Estimated by a model fitted to DFT

* Ti6Ge5(110)/Mo(110) interface: estimated r2SCAN+rVV10 work per unit area to separate the interface into two free surfaces 4.3 J/m^2
* V2C(111)/HfTe2(0001) interface: estimated r2SCAN+rVV10 work per unit area to separate the interface into two free surfaces 1.6 J/m^2
* TbHg(111)/BaPd(010) interface: estimated r2SCAN+rVV10 work per unit area to separate the interface into two free surfaces 1.4 J/m^2
* CaSe(100)/ZnWO4(010) interface: estimated r2SCAN+rVV10 work per unit area to separate the interface into two free surfaces 0.5 J/m^2
* P63/mmc Re(10-10) on P6422 TaSi2(10-11): estimated r2SCAN+rVV10 work per unit area to separate the interface into two free surfaces 5.1 J/m^2
* Pt6Si5(001)/Ag2F(10-10) interface: estimated r2SCAN+rVV10 work per unit area to separate the interface into two free surfaces 1.9 J/m^2
* MoSi2(001)/TiRe(100) interface: estimated r2SCAN+rVV10 work per unit area to separate the interface into two free surfaces 6.9 J/m^2
* Na(100)/Cs2HgO2(001) interface: estimated r2SCAN+rVV10 (remark: this method failed a lab check: work of separation) work per unit area to separate the interface into two free surfaces 0.6 J/m^2
* RuAl(100)/Gd2BiO2(001) interface: estimated r2SCAN+rVV10 work per unit area to separate the interface into two free surfaces 3.5 J/m^2
* VRh3(111)/BiOCl(001) interface: estimated r2SCAN+rVV10 (remark: this method failed a lab check: work of separation) work per unit area to separate the interface into two free surfaces 0.7 J/m^2
* Pd(001) coating on Pd2Si(10−11): estimated r2SCAN+rVV10 (remark: this method has passed no lab check, and failed one on pairs that react) reversible work per unit area to separate the interface into two free surfaces 3.5 J/m^2
* I-42d CuAlTe2(001) on R-3m LiRhO2(10-14): estimated r2SCAN+rVV10 work per unit area to separate the interface into two free surfaces 0.7 J/m^2
* NbGa3(112)/ferroelectric orthorhombic ZrO2(100) interface: estimated r2SCAN+rVV10 (remark: this method failed a lab check: work of separation) work per unit area to separate the interface into two free surfaces 1.5 J/m^2
* Ag3Sn(100)/CsS(010) interface: estimated r2SCAN+rVV10 (remark: this method failed a lab check: work of separation) work per unit area to separate the interface into two free surfaces 0.5 J/m^2
* Fm-3m ScAs(100) on Pnma Sb2S3(101): estimated r2SCAN+rVV10 (remark: this method failed a lab check: work of separation) work per unit area to separate the interface into two free surfaces 1 J/m^2
* P4/nmm HfSiS(001) on Pm-3m ScPd3(110): estimated r2SCAN+rVV10 work per unit area to separate the interface into two free surfaces 1.6 J/m^2
* Pm-3m Cu3Au(110) on Pnma Sr3GeO(100): estimated r2SCAN+rVV10 (remark: this method failed a lab check: work of separation) work per unit area to separate the interface into two free surfaces 1.7 J/m^2
* Y2C(0001)/tetragonal ZrO2(100) interface: estimated r2SCAN+rVV10 (remark: this method failed a lab check: work of separation) work per unit area to separate the interface into two free surfaces 1.6 J/m^2
* HfMo2(110)/NdCd(110) interface: estimated r2SCAN+rVV10 work per unit area to separate the interface into two free surfaces 3.2 J/m^2
* AgInTe2(110)/Na3OCl(110) interface: estimated r2SCAN+rVV10 work per unit area to separate the interface into two free surfaces 0.8 J/m^2
* LaGa2(10-12)/BaSnO3(110) interface: estimated r2SCAN+rVV10 (remark: this method failed a lab check: work of separation) work per unit area to separate the interface into two free surfaces 2.3 J/m^2
* LaRh(010)/ZnIn2Te4(100) interface: estimated r2SCAN+rVV10 (remark: this method failed a lab check: work of separation) work per unit area to separate the interface into two free surfaces 1.3 J/m^2
* Fd-3m YRh2(111) on R-3m MgB9N(0001): estimated r2SCAN+rVV10 (remark: this method failed a lab check: work of separation) work per unit area to separate the interface into two free surfaces 4.4 J/m^2
* BaSnO3(100)/LiI(100) interface: estimated r2SCAN+rVV10 work per unit area to separate the interface into two free surfaces 1.2 J/m^2